Machine-learning estimates, not calculations

Crystal	Theory	Remark	Result
orthorhombic YGe$_3$(010)/rhombohedral NaHoS$_2$(10$\bar{1}$4) junction	estimated r2SCAN+rVV10	this method failed a lab check: work of separation	ideal work of separation (W$_{sep}$) 1.52 J m-2
hexagonal Ru(10$\bar{1}$0)/monoclinic Ag$_2$ZnSiS$_4$(010) junction	estimated r2SCAN+rVV10	this method failed a lab check: work of separation	ideal work of separation (W$_{sep}$) 1.98 J m-2
orthorhombic VB(010)/orthorhombic CaTi$_2$O$_4$(021) junction	estimated r2SCAN+rVV10	-	ideal work of separation (W$_{sep}$) 4.02 J m-2
Ca(111) on top of baddeleyite-type HfO$_2$(111)	estimated r2SCAN+rVV10	this method failed a lab check: a work of adhesion's change between two substrates	separation work 1.28 J m-2
cubic Ba$_2$MgWO$_6$(111)/orthorhombic SiS$_2$(100) junction	estimated r2SCAN+rVV10	-	ideal work of separation (W$_{sep}$) 0.35 J m-2
Hf(0001) on top of C49-type TiSi$_2$(111)	estimated r2SCAN+rVV10	this method has passed no lab check, and failed one on pairs that react	separation work 3.79 J m-2
cubic FeNi$_3$(100)/orthorhombic SrSn(010) junction	estimated r2SCAN+rVV10	-	ideal work of separation (W$_{sep}$) 1.75 J m-2
TiSi$_2$(010) (Cmcm)/hexagonal Sr(10$\bar{1}$0) junction	estimated r2SCAN+rVV10	-	ideal work of separation (W$_{sep}$) 2.13 J m-2